Surrogate-model predictions

- Pm-3m YB6(111) on Im-3m Na(110): estimated r2SCAN+rVV10 work of separation W$_{sep}$ 0.8 J m⁻²
- film of NbSi$_2$ (0001) on GaAs (100): estimated r2SCAN+rVV10 (remark: this method failed a lab check: work of separation) work of separation W$_{sep}$ 1.8 J m⁻²
- film of MoO$_3$ (100) on InGaSb$_2$ (100) [zincblende (110)]: estimated r2SCAN+rVV10 work of separation W$_{sep}$ 0.4 J m⁻²
- film of CaPtO$_3$ (001) on BeS (100): estimated r2SCAN+rVV10 work of separation W$_{sep}$ 1.8 J m⁻²
- film of LaScO$_3$ (001) on GdScO$_3$ (001): estimated r2SCAN+rVV10 work of separation W$_{sep}$ 3.2 J m⁻²
- Im-3m Fe(110) on I4/mmm Sr4P2O(001): estimated r2SCAN+rVV10 (remark: this method failed a lab check: work of separation) work of separation W$_{sep}$ 1.3 J m⁻²
- film of HfB$_2$ (11$\bar{2}$0) on CoSn$_2$ (101): estimated r2SCAN+rVV10 work of separation W$_{sep}$ 2.2 J m⁻²
- monoclinic tungsten trioxide-structured WO$_3$ (001)–Nb (110) interface: estimated r2SCAN+rVV10 (remark: this method failed a lab check: a work of adhesion's change between two substrates) work of separation W$_{sep}$ 2.7 J m⁻²
- film of VTc (100) on LaOF (100): estimated r2SCAN+rVV10 (remark: this method failed a lab check: work of separation) work of separation W$_{sep}$ 1.7 J m⁻²
- Fm-3m Pt(100) on R-3 CaSnO3(10-14): estimated r2SCAN+rVV10 (remark: this method failed a lab check: work of separation) work of separation W$_{sep}$ 1.7 J m⁻²
- film of ScGe$_2$ (001) on Al (111): estimated r2SCAN+rVV10 work of separation W$_{sep}$ 1.9 J m⁻²
- F-43m ZnTe(110) on Pnma SrZnO2(001): estimated r2SCAN+rVV10 work of separation W$_{sep}$ 1.2 J m⁻²
- film of LaMg$_3$ (100) on BaF$_2$ (111): estimated r2SCAN+rVV10 (remark: this method failed a lab check: work of separation) work of separation W$_{sep}$ 0.6 J m⁻²
- lithium niobate-structured LiTaO$_3$ (10$\bar{1}$0)–Mo (110) interface: estimated r2SCAN+rVV10 (remark: this method failed a lab check: a work of adhesion's change between two substrates) work of separation W$_{sep}$ 1.7 J m⁻²
- film of IrO$_2$ (100) on Xe (100): estimated r2SCAN+rVV10 (remark: this method failed a lab check: work of separation) work of separation W$_{sep}$ 0.3 J m⁻²
- film of NaCl (100) on AgIn$_5$Se$_8$ (001): estimated r2SCAN+rVV10 work of separation W$_{sep}$ 0.3 J m⁻²
- film of Ir$_3$Ge$_7$ (100) on Cu$_2$ZnGeTe$_4$ (001): estimated r2SCAN+rVV10 (remark: this method failed a lab check: work of separation) work of separation W$_{sep}$ 1.3 J m⁻²
- P6/mmm MgB2(10-11) on C2/m Ga4GeO8(001): estimated r2SCAN+rVV10 (remark: this method failed a lab check: work of separation) work of separation W$_{sep}$ 2.4 J m⁻²
- film of cubic ZrO$_2$ (111) on TbVO$_4$ (100): estimated r2SCAN+rVV10 work of separation W$_{sep}$ 1.3 J m⁻²
- film of CuAu$_3$ (100) on Pt (111): estimated r2SCAN+rVV10 work of separation W$_{sep}$ 3.6 J m⁻²
- film of In (110) on SrCaGe (100): estimated r2SCAN+rVV10 (remark: this method failed a lab check: work of separation) work of separation W$_{sep}$ 1.3 J m⁻²
- rock salt-structured TiC (001)–Sr (111) interface: estimated r2SCAN+rVV10 (remark: this method has passed no lab check, and failed one on pairs that react) work of separation W$_{sep}$ 1.4 J m⁻²
- film of NaH (100) on MgF$_2$ (100): estimated r2SCAN+rVV10 work of separation W$_{sep}$ 0.3 J m⁻²
- film of WB$_2$ (0001) on TlF (100): estimated r2SCAN+rVV10 (remark: this method failed a lab check: work of separation) work of separation W$_{sep}$ 0.9 J m⁻²